This document contains no calculations or measurements, only machine-learned estimates of what each named method would give. Some random noise has been added.

In the ML-HSE06 hybrid DFT description of silver substituting for germanium next to iron substituting for silicon (Ag_Ge–Fe_Si) in zinc-blende Si0.5Ge0.5 (F-43m, an ordered alloy), the binding energy Eb for neutral pair from neutral constituents (positive = bound) is 0.4 eV.
According to ML-HSE06 hybrid DFT, the overall cluster binding energy (all species neutral, positive when more stable than the fully separated parts) for a dopant-vacancy complex of composition BAlV in diamond-cubic Ge (#227) equals about 0.8 eV.
We consider Mn on Ge's site next to interstitial Ta in diamond-cubic Ge (Fd-3m), for which the ML-HSE06 hybrid DFT binding energy (positive = bound) for neutral defects is about 2.9 eV.
The value we adopt for the ML-HSE06 hybrid DFT Eb for neutral pair from neutral constituents (> 0 is attractive) of the (N_i–Li_i) defect complex in zinc-blende SiGe (chemically ordered alloy) is 1.40 eV.
Applied to the N_Si-Cu_Si complex in zincblende Si0.5Ge0.5 (F-43m, alloy in an ordered configuration), ML-HSE06 hybrid DFT gives the E_bind (neutral defects, positive if bound) as 1.13 eV.
For barium at a substitutional site next to nitrogen at a substitutional site (BaSi–NSi) in diamond cubic Si, the ML-HSE06 hybrid DFT E_bind for neutral defects (positive if bound) is about 3.0 eV.
Result for Feᵢ–Au_{Ge} in α-germanium, ML-HSE06 hybrid DFT level, E_bind (neutral pair from neutral constituents, positive means attraction): 1.5 eV.
Property: cumulative binding energy; system: a dopant-vacancy complex of composition N2Sb2V in diamond-cubic Ge (remark: all defects neutral); ML-HSE06 hybrid DFT value: about 6.9 eV.
ML-HSE06 hybrid DFT | a pair made of interstitial Ag and a substitutional Mg atom (Ag_i–Mg_Si) in Si-I | Eb for neutral defects (positive if bound) | 2.0 eV
Going by ML-HSE06 hybrid DFT, the E_bind (neutral pair from neutral constituents, positive if bound) for interstitial S next to interstitial vanadium in diamond-cubic Ge (Fd-3m) should be 1.4 eV.
If ML-HSE06 hybrid DFT is used for the (Ni<sub>i</sub> + C<sub>i</sub>) complex in diamond cubic silicon, the resulting E<sub>bind</sub> (isolated defects minus complex) for neutral pair from neutral constituents is about 1.2 eV.
Note that the ML-HSE06 hybrid DFT binding energy (positive if they attract) (between neutral defects) for Cd on Si's site next to Sr on Ge's site in zinc-blende SiGe (F-43m, an ordered alloy) is 1.3 eV.
The short answer is that the ML-HSE06 hybrid DFT binding energy (positive if they attract) (between neutral defects) for a complex of a substitutional Mn impurity at the Ge site and interstitial Cu in zinc-blende SiGe (No. 216, chemically ordered alloy) is 2.03 eV.
ML-HSE06 hybrid DFT puts the stepwise interstitial binding energy for the defect in diamond-cubic Ge (Fd-3m) made by adding an interstitial tantalum atom to the vacancy-centred TeV cluster (remark: all defects neutral) at about 2.69 eV.
According to ML-HSE06 hybrid DFT, the binding energy (positive if they attract) (between neutral defects) for vanadium on Ge's site next to interstitial O in diamond-cubic Ge (Fd-3m) equals about 2.0 eV.
